Estimated by a model fitted to DFT

rutile-structured MgF2(110) with a Ba(110) overlayer / estimated r2SCAN+rVV10 (remark: this method failed a lab check: a work of adhesion's change between two substrates) / work of separation 0.6 J/m²
monoclinic NbTe2(10-1) on a rhombohedral BaSiF6(10-10) substrate / estimated r2SCAN+rVV10 (remark: this method failed a lab check: work of separation) / work of separation 0.2 J/m²
Fm-3m K2O(111) on Fm-3m KF(100) / estimated r2SCAN+rVV10 / work of separation 0.3 J/m²
Fm-3m CoSi2(111) on P63/mmc CuScO2(10-10) / estimated r2SCAN+rVV10 (remark: this method failed a lab check: work of separation) / work of separation 1.1 J/m²
hexagonal TaSi2(10-10) on a cubic Mg2Sn(110) substrate / estimated r2SCAN+rVV10 (remark: this method failed a lab check: work of separation) / work of separation 1.9 J/m²
I-42d MgGeAs2(100) on P63/mmc GaS(0001) / estimated r2SCAN+rVV10 / work of separation 0.3 J/m²
tetragonal Sr2ZnN2(110) on a rhombohedral LiCoO2(0001) substrate / estimated r2SCAN+rVV10 / work of separation 1.3 J/m²
cubic PaAs(100) on a cubic ThN(100) substrate / estimated r2SCAN+rVV10 / work of separation 1.7 J/m²
tetragonal In(001) on a rhombohedral RbTmS2(0001) substrate / estimated r2SCAN+rVV10 (remark: this method failed a lab check: work of separation) / work of separation 0.3 J/m²
orthorhombic BiTi8O7(010) on an orthorhombic RuB2(100) substrate / estimated r2SCAN+rVV10 / work of separation 2.6 J/m²
cubic LuRh2(100) on a hexagonal MnAs(10-10) substrate / estimated r2SCAN+rVV10 / work of separation 2.7 J/m²
hexagonal Zr(10-10) on a cubic RuAl(100) substrate / estimated r2SCAN+rVV10 / work of separation 5.8 J/m²
trigonal TiSe2(0001) on a hexagonal Ti(10-10) substrate / estimated r2SCAN+rVV10 / work of separation 2.6 J/m²
orthorhombic Ni2Ge(100) on a tetragonal FePt(100) substrate / estimated r2SCAN+rVV10 / work of separation 4 J/m²
cubic TmMg(110) on a hexagonal WB2(10-12) substrate / estimated r2SCAN+rVV10 / work of separation 3.4 J/m²
rhombohedral CrCl3(0001) on a cubic InP(110) substrate / estimated r2SCAN+rVV10 / work of separation 0.2 J/m²
tetragonal ZrH2(101) on a rhombohedral Ga3PO7(11-20) substrate / estimated r2SCAN+rVV10 (remark: this method failed a lab check: work of separation) / work of separation 2.5 J/m²
hexagonal WB2(0001) on a rhombohedral Ni3C(01-12) substrate / estimated r2SCAN+rVV10 / work of separation 5.2 J/m²
tetragonal WB(001) on a cubic BaTe(100) substrate / estimated r2SCAN+rVV10 (remark: this method failed a lab check: work of separation) / work of separation 0.9 J/m²
tetragonal IrO2(100) on a tetragonal RuO2(101) substrate / estimated r2SCAN+rVV10 / work of separation 3.3 J/m²
orthorhombic Pd3S(001) on an orthorhombic Rb2ZnCl4(010) substrate / estimated r2SCAN+rVV10 (remark: this method failed a lab check: work of separation) / work of separation 0.5 J/m²
tetragonal MoO2(100) on a tetragonal Ir3Si(101) substrate / estimated r2SCAN+rVV10 / work of separation 2.1 J/m²
hexagonal Zr2InN(0001) on a rhombohedral Ni3S2(10-11) substrate / estimated r2SCAN+rVV10 / work of separation 3.9 J/m²
orthorhombic TlAgTe(101) on a tetragonal SnO2(101) substrate / estimated r2SCAN+rVV10 / work of separation 0.9 J/m²
tetragonal CoPt(100) on a hexagonal Zr5Si3(0001) substrate / estimated r2SCAN+rVV10 / work of separation 4.4 J/m²
hexagonal Pt2B(0001) on a cubic InP(110) substrate / estimated r2SCAN+rVV10 (remark: this method failed a lab check: work of separation) / work of separation 2.3 J/m²
tetragonal CoF2(100) on a tetragonal HfSiO4(101) substrate / estimated r2SCAN+rVV10 / work of separation 1.6 J/m²
cubic Sc3InN(100) on a tetragonal Ba4As2O(001) substrate / estimated r2SCAN+rVV10 (remark: this method failed a lab check: work of separation) / work of separation 1.1 J/m²
γ-LiAlO2-structured LiAlO2(100) with a Nb(110) overlayer / estimated r2SCAN+rVV10 (remark: this method failed a lab check: a work of adhesion's change between two substrates) / work of separation 1.2 J/m²
cubic BaS(100) on an orthorhombic RbO(001) substrate / estimated r2SCAN+rVV10 / work of separation 0.2 J/m²
cubic MgO(100) on a cubic CuI(110) substrate / estimated r2SCAN+rVV10 / work of separation 0.2 J/m²
P63/mmc NbSe2(0001) on Pnma NiSi(111) / estimated r2SCAN+rVV10 / work of separation 1.5 J/m²